A fitted model's guesses for real and hypothetical materials (not first-principles results)

compound	symmetry	system	method	remark	result
Ba3SrGe6Te10S2	P-1	-	ML-r²SCAN+rVV10	-	hole mass 1.24 m_e
R-3m KLaO2(0001) on top of P63/mmc InGaO3(11-20)	-	-	ML-r²SCAN+rVV10 with HSE06 band edges	-	valence offset (film less substrate) 1.90 eV
SnW–a-HfO2 interface	-	-	ML-DFT (r2SCAN)	a learned potential made the glass	unrelaxed work of separation 0.42 J/m²
Ce3Mo2O18Th3W	Pnma	-	ML-r²SCAN+rVV10	-	estimated band gap 0.21 eV
Cd3S2Te (111) surface	Fdd2	from the bulk band edges	ML-hybrid DFT (HSE06)	-	ionization potential 6.16 eV
CdGa2LiNaS5	C222	substitutional Pd impurity at the Na site	an ML model of the study of a defect (r²SCAN+rVV10, against HSE06's band edges)	further charges may be stable	defect's formation energy in mid-gap, under the growth that favours it 1.07 eV
amorphous Al0.53Zr0.41Ta0.06Ox	-	-	ML-r²SCAN+rVV10	a learned potential made the glass	Young's modulus 144 GPa
AuGaS2	Pc	(110) surface	ML-DFT (r2SCAN)	-	surface energy 0.33 J/m²